Machine-learning estimates, not calculations

ML-predicted r2SCAN+rVV10 gives P4/mmm CoPt(001) on Pnma NiSi(111) a work of separation W$_{sep}$ of 4.8 J m-2.